Estimates for ideal, clean interfaces

BaCeO₃(010) grown on K₂O(110) by ML-estimated r2SCAN+rVV10 => work of separation W_sep 1.3 J m⁻²
Cmc21 BaZnF4(110) on Immm Li2PdO2(001) by ML-estimated r2SCAN+rVV10 => work of separation W_sep 1.2 J m⁻²
Immm V3B4(001) on F-43m YNiSb(110) by ML-estimated r2SCAN+rVV10 (remark: this method failed a lab check: work of separation) => work of separation W_sep 2.9 J m⁻²
HfH₂(112) grown on Ag(110) by ML-estimated r2SCAN+rVV10 => work of separation W_sep 2 J m⁻²